A fitted model's guesses for possibly hypothetical materials

monoclinic Mg<sub>2</sub>Mo<sub>2</sub>Se<sub>2</sub>F<sub>17</sub> (space group C2/m, No. 12), at a temperature of 300 K by ML-r2SCAN+rVV10 => κ<sub>lat</sub> without phonon-isotope scattering 1.71 W m-1 K-1
triclinic K<sub>3</sub>NaMg<sub>2</sub>Sn<sub>3</sub> (space group P-1, No. 2), temperature: 300 by ML-r²SCAN => isotopically pure average lattice thermal conductivity at room temperature (r2SCAN, BTE) 0.68 W m-1 K-1
trigonal LiCdPS<sub>4</sub> (space group P321, No. 150), at a temperature of 300 K by ML-r²SCAN => κ<sub>lat</sub> without phonon-isotope scattering 1.42 W m-1 K-1
Rb4Ni3F10 (space group I4/mmm), at 300 K by ML-r2SCAN+U => κ<sub>lat</sub> without phonon-isotope scattering 2.66 W m-1 K-1
orthorhombic Hf<sub>3</sub>Ir<sub>2</sub>CuInSb<sub>2</sub> (space group Imm2, No. 44) by ML-r²SCAN => isotopically pure average lattice thermal conductivity at room temperature (r2SCAN, BTE) 9.8 W m-1 K-1
rhombohedral LuNaO<sub>2</sub> (space group R-3m, No. 166) by ML-r²SCAN => isotopically pure average lattice thermal conductivity at room temperature (r2SCAN, BTE) 10.4 W m-1 K-1
AgMg2InSe4 (space group I-42m) by ML-r²SCAN => isotopically pure average lattice thermal conductivity at room temperature (r2SCAN, BTE) 2.44 W m-1 K-1
rhombohedral EuAl<sub>2</sub>S<sub>4</sub> (space group R3m, No. 160), at a temperature of 300 K by ML-r²SCAN => κ<sub>lat</sub> without phonon-isotope scattering 4.0 W m-1 K-1
La2MnAlS6 (space group P2_1/c), temperature: 300 by ML-r²SCAN => isotopically pure average lattice thermal conductivity at room temperature (r2SCAN, BTE) 1.80 W m-1 K-1
monoclinic SrB<sub>2</sub>S<sub>4</sub> (space group Cc, No. 9), at a temperature of 300 K by ML-r²SCAN => κ<sub>lat</sub> without phonon-isotope scattering 1.54 W m-1 K-1
AgMg2H5 (space group Cmcm) by ML-r²SCAN => isotopically pure average lattice thermal conductivity at room temperature (r2SCAN, BTE) 4.3 W m-1 K-1
tetragonal CaSi<sub>4</sub>O<sub>9</sub> (space group I-4m2, No. 119) by ML-r²SCAN => isotopically pure average lattice thermal conductivity at room temperature (r2SCAN, BTE) 4.4 W m-1 K-1
monoclinic Si(SeO<sub>3</sub>)<sub>2</sub> (space group P2<sub>1</sub>/c, No. 14), at a temperature of 300 K by ML-r²SCAN => κ<sub>lat</sub> without phonon-isotope scattering 14.0 W m-1 K-1
rhombohedral Ba<sub>2</sub>Pu<sub>2</sub>Ge<sub>3</sub>O<sub>12</sub> (space group R-3, No. 148) by ML-r²SCAN => isotopically pure average lattice thermal conductivity at room temperature (r2SCAN, BTE) 2.31 W m-1 K-1
triclinic HgNO<sub>3</sub> (space group P-1, No. 2) by ML-r2SCAN+rVV10 => isotopically pure average lattice thermal conductivity at room temperature (r2SCAN, BTE) 0.99 W m-1 K-1
tetragonal Na<sub>4</sub>PtO<sub>4</sub> (space group P4<sub>2</sub>/n, No. 86), at a temperature of 300 K by ML-r²SCAN => κ<sub>lat</sub> without phonon-isotope scattering 3.7 W m-1 K-1
rhombohedral Ba<sub>2</sub>ScInO<sub>4</sub> (space group R-3, No. 148), at a temperature of 300 K by ML-r²SCAN => κ<sub>lat</sub> without phonon-isotope scattering 1.92 W m-1 K-1
rhombohedral ZnNi<sub>2</sub>IrO<sub>6</sub> (space group R3, No. 146), at a temperature of 300 K by ML-r2SCAN+U => κ<sub>lat</sub> without phonon-isotope scattering 6.6 W m-1 K-1
rhombohedral KLaTeSe (space group R3m, No. 160), at a temperature of 300 K by ML-r2SCAN+rVV10 => κ<sub>lat</sub> without phonon-isotope scattering 2.86 W m-1 K-1
Nb3ZnHgSeS7 (space group P1), at 300 K by ML-r2SCAN+rVV10 => κ<sub>lat</sub> without phonon-isotope scattering 2.82 W m-1 K-1
tetragonal MnMg<sub>6</sub>NiO<sub>8</sub> (space group P4/mmm, No. 123), at a temperature of 300 K by ML-r2SCAN+U => κ<sub>lat</sub> without phonon-isotope scattering 27.4 W m-1 K-1
triclinic KFe<sub>2</sub>CuSeS<sub>3</sub> (space group P-1, No. 2) by ML-r2SCAN+rVV10 => isotopically pure average lattice thermal conductivity at room temperature (r2SCAN, BTE) 1.17 W m-1 K-1
Li2HgS2 (space group P4/mmm), temperature: 300 by ML-r²SCAN => isotopically pure average lattice thermal conductivity at room temperature (r2SCAN, BTE) 4.7 W m-1 K-1
Li3TaNb3Ag9Se4S12 (space group P21/c) by ML-r²SCAN => isotopically pure average lattice thermal conductivity at room temperature (r2SCAN, BTE) 0.56 W m-1 K-1